Machine-learning estimates, not calculations

Formula & Space group & System & Theory & Result \\
\hline
ceria (CeO2) & - & Mn at an interstitial site adjacent to H at an interstitial site & ML-predicted HSE06 hybrid DFT & E_b (H_i¹⁺ + Mn_i¹⁻ ⇌ (H_i-Mn_i)⁰, positive means attraction) 0.73 eV \\
wurtzite ZnO & P63mc & Si on Zn's site next to interstitial Be & ML-HSE06 hybrid DFT & E_b (Si_Zn²⁺ + Be_i²⁺ + 2 e⁻ ⇌ (Si_Zn-Be_i)²⁺, positive means attraction) -0.72 eV \\
BN & F-43m & C on N's site next to Se on N's site & ML-estimated HSE06 hybrid DFT & E_b (C_N¹⁻ + Se_N¹⁺ ⇌ (C_N-Se_N)⁰, positive means attraction) 0.73 eV \\
zinc-blende InP & - & antisite P on the In sublattice adjacent to B at the In position & ML-HSE06 hybrid DFT & E_b (B_In⁰ + P_In⁰ ⇌ (B_In-P_In)⁰, positive means attraction) 0.22 eV \\
diamond cubic Si & Fd-3m, No. 227 & vanadium at an interstitial site adjacent to Al at a substitutional site & ML-predicted HSE06 hybrid DFT & E_b (neutral defects, positive means attraction) 1.69 eV \\
2H-MoS2 & - & Se at the S position adjacent to Be at the Mo position & surrogate HSE06 hybrid DFT & E_b (neutral defects, positive means attraction) 0.29 eV \\
4H-SiC & - & Sn at the C position adjacent to B at the Si position & surrogate HSE06 hybrid DFT & E_b (E_F at the VBM, positive means attraction) 2.64 eV \\
hexagonal GaN & - & Fe at an interstitial site adjacent to Al at the Ga position & ML-HSE06 hybrid DFT & E_b (Al_Ga⁰ + Fe_i¹⁺ ⇌ (Al_Ga-Fe_i)¹⁺, positive means attraction) 0 eV \\
rhombohedral LaAlO3 & - & Zr at the La position adjacent to Cu at the La position & ML-predicted HSE06 hybrid DFT & E_b (neutral defects, positive means attraction) 4.24 eV \\
cubic GaP & - & Si at the P position adjacent to C at the P position & ML-estimated HSE06 hybrid DFT & E_b (C_P¹⁻ + Si_P¹⁻ + 2 h⁺ ⇌ (C_P-Si_P)⁰, positive means attraction) 0.25 eV \\
m-HfO2 & - & native O interstitial adjacent to Re at the Hf position & estimated HSE06 hybrid DFT & E_b (Re_Hf¹⁺ + O_i²⁻ ⇌ (Re_Hf-O_i)¹⁻, positive means attraction) 0.61 eV \\
monoclinic ZrO2 & - & Y at the Zr position adjacent to Ba at the Zr position & ML-estimated HSE06 hybrid DFT & E_b (Fermi level at the host's own trapped hole's level, positive means attraction) 0.28 eV \\
α-Al2O3 & - & Cl at an interstitial site adjacent to Ca at the Al position & ML-predicted HSE06 hybrid DFT & E_b (neutral defects, positive means attraction) 3.28 eV \\
zinc-blende Si0.5Ge0.5 & F-43m, No. 216 & Li at an interstitial site adjacent to Zr at the Si position, chemically ordered alloy & ML-HSE06 hybrid DFT & E_b (Zr_Si⁰ + Li_i¹⁺ ⇌ (Zr_Si-Li_i)¹⁺, positive means attraction) 0.19 eV \\
zinc-blende GaAs & F-43m & Ba on Ga's site next to Ca on Ga's site & estimated HSE06 hybrid DFT & E_b (E_F at the CBM, positive means attraction) -0.18 eV \\
alpha-quartz SiO2 & P3221, No. 154 & Sr at the Si position adjacent to Sn at the Si position & ML-predicted HSE06 hybrid DFT & E_b (Sn_Si⁰ + Sr_Si²⁻ ⇌ (Sn_Si-Sr_Si)²⁻, positive means attraction) 0.04 eV \\
wurtzite AlN & - & La at the Al position adjacent to Hf at the Al position & estimated HSE06 hybrid DFT & E_b (neutral defects, positive means attraction) 0.38 eV \\
Ge-I & - & vanadium at an interstitial site adjacent to H at an interstitial site & estimated HSE06 hybrid DFT & E_b (neutral defects, positive means attraction) 2.01 eV \\
β-Ga2O3 & C2/m & Al on Ga's site next to Sr on Ga's site & estimated HSE06 hybrid DFT & E_b (Al_Ga⁰ + Sr_Ga⁰ ⇌ (Al_Ga-Sr_Ga)⁰, positive means attraction) 0.13 eV \\
cubic Sc2O3 & Ia-3, No. 206 & S at the O position adjacent to Li at the Sc position & ML-HSE06 hybrid DFT & E_b (neutral defects, positive means attraction) 4.05 eV \\
rutile TiO2 & P42/mnm & Hf on Ti's site next to Ta on Ti's site & estimated HSE06 hybrid DFT & E_b (Hf_Ti⁰ + Ta_Ti¹⁺ ⇌ (Hf_Ti-Ta_Ti)¹⁺, positive means attraction) -0.02 eV \\
zinc-blende GaSb & - & Sb-site vacancy adjacent to Cl at the Sb position & ML-HSE06 hybrid DFT & E_b (Cl_Sb¹⁺ + V_Sb¹⁻ ⇌ (Cl_Sb-V_Sb)⁰, positive means attraction) 0.85 eV \\
rutile SnO2 & P42/mnm, No. 136 & Ta at the Sn position adjacent to Fe at the Sn position & ML-predicted HSE06 hybrid DFT & E_b (neutral defects, positive means attraction) 0.21 eV \\
β-Si3N4 & - & K at an interstitial site adjacent to Ag at the Si position & ML-predicted HSE06 hybrid DFT & E_b (neutral defects, positive means attraction) 5.77 eV \\